Learned estimates of DFT results for materials that may not exist

Q: What does ML-r2SCAN+rVV10 with HSE06 band edges give for Fm-3m NaCl(100) on Pnma BaCeO3(010)?
A: The valence band offset ΔEv (positive if lower in BaCeO₃) is -1.00 eV.

Task: estimate the ML-HSE06 + spin-orbit coupling result for the In₀.₁₈₇₅Al₀.₁₈₇₅Ga₀.₆₂₅N/In₀.₀₆₂₅Al₀.₆₂₅Ga₀.₃₁₂₅N interface grown on GaN(10−10) (remark: this method failed a lab check).
Answer: conduction band offset ΔEc (positive if lower in In₀.₁₈₇₅Al₀.₁₈₇₅Ga₀.₆₂₅N) 0.72 eV

Task: estimate the ML-r2SCAN result for LiAsO₂ (P6₃/mmc).
Answer: conduction-band effective mass 0.71 mₑ

Task: estimate the ML-r2SCAN with hybrid band edges result for a-Be₀.₉Ti₀.₁O₁.₁ on top of GaN (remark: a learned potential made the glass; this method failed a lab check).
Answer: conduction band offset ΔEc (positive if lower in GaN) 2.03 eV

Task: estimate the ML-HSE06 result for amorphous Si₀.₆₉Ta₀.₂₇Sc₀.₀₄O₂.₁₁₅ (remark: a learned potential made the glass).
Answer: predicted energy gap including band tails 5.22 eV

Task: estimate the ML-r2SCAN result for Sr₃Zr₂TiO₉ (P-3m1) (remark: without LO-TO splitting).
Answer: highest phonon wavenumber at q = 0 (without LO–TO splitting) 840 cm^-1

Task: estimate the ML-r2SCAN+rVV10 result for monolayer BiOBr on Re(0001).
Answer: unrelaxed interfacial cleavage energy 0.57 J m⁻²

Q: What does ML-r2SCAN give for As and Nb on each other's sites in NbAs (I41md) (charge: 0)?
A: The total energy change on exchanging the positions of two nearby atoms is 6.74 eV.

Task: estimate the ML-r2SCAN+rVV10 result for amorphous Y₀.₈₄Sr₀.₁₆O₁.₄₂ (remark: a learned potential made the glass).
Answer: material density 4.93 g/cm^3

Q: What does ML-evGW0 give for K₄Zn₅AsI₁₁ (Pbam)?
A: The predicted bandgap is 3.97 eV.

Q: What does ML-r2SCAN, quasi-harmonic to first order give for CrIn₂Mo₃ (Pmn2₁)?
A: The r²SCAN orientation-averaged coefficient of linear thermal expansion at 300 K is 9.7 10⁻⁶/K.

Task: estimate the ML-HSE06 + spin-orbit coupling result for the CdSSe (81.25% Se)/InAs interface grown on GaSb(001) (remark: this method failed a lab check).
Answer: conduction band offset ΔEc (positive if lower in CdS₀.₁₈₇₅Se₀.₈₁₂₅) -0.32 eV

Task: estimate the ML-r2SCAN result for crystalline Cr3W on amorphous HfO2 with 2 O/nm² between them (remark: a learned potential made the glass; this method failed a lab check).
Answer: effective gate work function φm,eff 4.06 eV

Task: estimate the ML-r2SCAN result for BaAl₄Se₇ (C2/c).
Answer: average linear thermal expansion coefficient at 300 K 9.4 10⁻⁶/K

Q: What does ML-r2SCAN with hybrid band edges give for a-Ta₀.₆Ti₀.₄O₂.₃ on top of single-layer MoSe₂ (remark: a learned potential made the glass; this method failed a lab check)?
A: The conduction band offset ΔEc (positive if lower in MoSe₂) is 0.39 eV.

Task: estimate the ML-r2SCANh result for Rh₂WO₆ (Pnma).
Answer: predicted bandgap 1.64 eV